Please note that all values here are machine-learned estimates of the indicated method's results, not actual calculations or measurements. Some random noise has been added.

For reference, the surrogate r2SCAN relaxed work of separation (cost per unit area of detaching the film, with the impurity on the more favourable face) for the Cu(111)/BaO-terminated BaZrO3(001) interface with C impurities at 1.3e15 cm⁻² (remark: not checked against measurements) is 0.73 J/m².
The surrogate r2SCAN+rVV10 film-substrate work of separation (including relaxation, with the impurity remaining on the surface where it is more stable) for Pd(001)/RuO2(110) with a sheet density of 7.1e14 H atoms per cm² between film and substrate (remark: this method has passed no lab check, and failed one on pairs that react) is 1.6 J/m².
For a layer of Zn(0001) on a substrate of NbB(111) with F at a dose of 1.3e15 cm^-2 sandwiched between them (remark: this method has passed no lab check, and failed one on pairs that react), the relaxed work of separation at the surrogate r2SCAN+rVV10 level of theory is about 0.7 J/m².
The surrogate r2SCAN data give the segregation energy per atom (most stable interface position minus a position inside the semiconductor) for interstitial Al located at the Si(111)/LaNi3 boundary (remark: an idealized interface) as about -2.4 eV.
Our surrogate r2SCAN estimate of the segregation energy (energy change on moving the dopant from inside the semiconductor to its most stable interface site) for the Co interstitial at the interface that SiGe(001) forms with HfSi2 (remark: an idealized interface) is -2.8 eV.
With exchange and correlation described by surrogate r2SCAN, the segregation energy (final minus initial energy as the dopant leaves the semiconductor interior for the best interface site) for Se occupying one Si site at the interface that SiGe(001) forms with LaGe (remark: an idealized interface) is -1.8 eV.
Evaluating the relaxed separation work (lower of the values for leaving the impurity on the film or on the substrate) for Co(0001) in contact with tetragonal zirconia-structured ZrO2(101) across an interface containing F at 1/4 monolayer coverage (remark: this method failed a lab check: a work of adhesion's change between two substrates) with surrogate r2SCAN+rVV10 gives 1.1 J/m².
For the binding energy Eb (positive = bound) for neutral pair from neutral constituents for a Cu dopant on a Si site neighboring interstitial Hf (Cu_Si–Hf_i) in ZrSiO4 (I41/amd, tetragonal), the surrogate HSE06 value is 10.0 eV.
The surrogate r2SCAN+rVV10 result for the relaxed adhesion energy (work per area to split the interface, minimized over which surface keeps the impurity) of Rh(111) deposited over Cl at 8.3 atoms per nm² on BeAl2O4(100) (remark: this method failed a lab check: a work of adhesion's change between two substrates) is 0.9 J/m².
For the dopant segregation energy of one N atom in place of a host Si atom at the junction of Pd5B2 and Si(111) (remark: an idealized interface), surrogate r2SCAN yields -1.91 eV.
[surrogate HSE06] The interstitial trapping energy for the Cu_i defect held at a vacant site bordered by three Be in substitutional positions in diamond cubic Si (No. 227) (remark: all defects neutral) is 2.3 eV.
The work of separation (relaxed, with the impurity staying on whichever surface gives the lower energy) that surrogate r2SCAN assigns to an interface holding 11.4 S atoms per square nanometre between Pd(001) and C-terminated WC(0001) (remark: not checked against measurements) is 1.1 J/m².
For Br_O–Pdᵢ in anatase TiO₂, the binding energy (positive if they attract) (between neutral defects) expected from surrogate HSE06 is about 0.2 eV.
[surrogate HSE06] The pairing energy (neutral defects, positive means attraction) for a copper–niobium defect pair (Cu_Ge–Nb_i) in zinc-blende SiGe (F-43m, an ordered alloy) is about 1.84 eV.
Property: interface segregation energy (referenced to the dopant inside the semiconductor, negative if the best interface site attracts it); system: one Pd atom in an interstitial position where Zn meets Si(001) (remark: an idealized interface); surrogate r2SCAN value: -2.0 eV.
Entry for the Cd(0001)-on-ReB2(10-10) interface carrying an amount of B equivalent to 1/2 ML (remark: this method has passed no lab check, and failed one on pairs that react): surrogate r2SCAN+rVV10 relaxed separation energy per unit area = 1.7 J/m².
Question: For S on the Si sublattice at the interface of Ni2Si on SiGe(001) (remark: an idealized interface), what is the segregation energy (final minus initial energy as the dopant leaves the semiconductor interior for the best interface site) in surrogate r2SCAN? Answer: -2.02 eV.
